Surrogate-model predictions

surrogate r2SCAN+rVV10 gives Mo₂B (001) grown on HfB₂ (112̄0) a work of separation of 4.98 J/m².
surrogate r2SCAN+rVV10 predicts that P-6m2 ZrTe(11-20) on P42/mnm IrO2(110) has a work of separation of 3.71 J/m².
surrogate r2SCAN+rVV10 predicts that NaHoS₂ (101̄4) grown on PbZrO₃ (100) has a work of separation of 0.83 J/m².
surrogate r2SCAN+rVV10 gives IrF₃ (101̄1) grown on ZnO₂H₂ (101) a work of separation of 1.26 J/m².
surrogate r2SCAN+rVV10 predicts that Ru (101̄0) grown on MoSi₂ (110) has a work of separation of 4.87 J/m².
surrogate r2SCAN+rVV10 predicts that La(111) on IrO2(101) (rutile structure) (remark: this method has passed no lab check, and failed one on pairs that react) has a work of separation of 5.14 J/m².
surrogate r2SCAN+rVV10 gives Sn (110) grown on ZrPtGe (100) a work of separation of 2.6 J/m².
surrogate r2SCAN+rVV10 predicts that Pnnm OsAs2(101) on F-43m HfPdSn(100) has a work of separation of 2.88 J/m².
surrogate r2SCAN+rVV10 gives CaTiO₃ (010) grown on TiP₂S₆ (100) a work of separation of 0.4 J/m².
surrogate r2SCAN+rVV10 gives P63/mmc Sm(0001) on Pnma Ru4Si3(001) a work of separation of 3.79 J/m².
surrogate r2SCAN+rVV10 predicts that NiMnSb (100) grown on Nd₂O₂S (0001) (remark: this method failed a lab check: work of separation) has a work of separation of 1.51 J/m².
surrogate r2SCAN+rVV10 predicts that Nb₃Se₄ (101̄0) grown on ZnSe (110) (remark: this method failed a lab check: work of separation) has a work of separation of 0.8 J/m².